Machine-learning estimates, not calculations

ML-estimated r2SCAN+rVV10 predicts that a trigonal AgScSe$_2$(0001)/tetragonal CuInS$_2$(101) stack has a work of separation (WoS) of 0.75 J/m². ML-estimated r2SCAN+rVV10 gives a cubic LaSn$_3$(111)/tetragonal HfSiS(001) stack a work of separation (WoS) of 0.61 J/m². ML-estimated r2SCAN+rVV10 predicts that a hexagonal NbAu$_2$(11$\bar{2}$0)/bcc Li(110) stack has a work of separation (WoS) of 2.6 J/m². ML-estimated r2SCAN+rVV10 predicts that Fd-3m Ca2Ta2O7(100) on Cmce Bi2TeO6(010) has a work of separation (WoS) of 1.89 J/m². ML-estimated r2SCAN+rVV10 predicts that P6/mmm ZrB2(0001) on Fm-3m ZrO2(111) (remark: this method failed a lab check: work of separation) has a work of separation (WoS) of 2.26 J/m². ML-estimated r2SCAN+rVV10 gives a cubic SrMg(100)/orthorhombic RuB$_2$(110) stack a work of separation (WoS) of 2.52 J/m². ML-estimated r2SCAN+rVV10 gives a monoclinic CuNbO$_3$(110)/pyrite-type RuTe$_2$(100) stack a work of separation (WoS) of 0.93 J/m². ML-estimated r2SCAN+rVV10 predicts that Immm Nb3B4(001) on P4/mbm RbAlF4(100) (remark: this method failed a lab check: work of separation) has a work of separation (WoS) of 0.65 J/m². ML-estimated r2SCAN+rVV10 predicts that an antifluorite Ir$_2$P(100)/cubic ZrRh$_3$(100) stack has a work of separation (WoS) of 6.47 J/m². ML-estimated r2SCAN+rVV10 gives a trigonal Ag$_2$BaS$_2$(0001)/rhombohedral SrCN$_2$(01$\bar{1}$2) stack a work of separation (WoS) of 0.7 J/m². ML-estimated r2SCAN+rVV10 gives a marcasite-type CuSe$_2$(101)/hexagonal VP(10$\bar{1}$0) stack a work of separation (WoS) of 2 J/m². ML-estimated r2SCAN+rVV10 predicts that I4/mmm Sr3Ti2O7(001) on Fm-3m SrSe(100) has a work of separation (WoS) of 0.49 J/m².